Estimates for ideal, clean interfaces

Within ML-r2SCAN+rVV10, C2/c Ta6S(001) on top of P63/mmc BN(0001) (remark: this method failed a lab check: work of separation) is found to have a work of interfacial separation of 0.62 J/m². Within ML-r2SCAN+rVV10, Pm-3m HoTl(110) on top of Pnma YAlO3(100) (remark: this method failed a lab check: work of separation) is found to have a work of interfacial separation of 1.87 J/m².